crystal	functional	remark	work of separation (WoS) [J/m2]
tetragonal Sr$_{2}$TiO$_{4}$(001) grown on tetragonal Si$_{3}$Ge(110) [diamond structure (100)]	ML-r2SCAN+rVV10	this method failed a lab check	1.47
C2/m CuAl(11-2) on Fm-3m YP(100)	ML-r2SCAN+rVV10	this method failed a lab check	1.62
cubic Na$_{2}$Te(110) grown on cubic LaS(100)	ML-r2SCAN+rVV10	this method failed a lab check	0.63
hexagonal Ti$_{2}$AlC(0001) grown on cubic Al(100)	ML-r2SCAN+rVV10	this method failed a lab check	3.92
orthorhombic Bi$_{2}$GeO$_{5}$(100) grown on tetragonal In$_{2}$S$_{3}$(001)	ML-r2SCAN+rVV10	this method failed a lab check	0.94
Fm-3m SnTe(111) on Cmc21 BaZnF4(010)	ML-r2SCAN+rVV10	this method failed a lab check	0.27
Fd-3m TiW(111) [bcc (111)] on Fddd TiGe2(111)	ML-r2SCAN+rVV10	this method failed a lab check	4.19
cubic VFeSb(110) grown on cubic RuGe(110)	ML-r2SCAN+rVV10	this method failed a lab check	3.53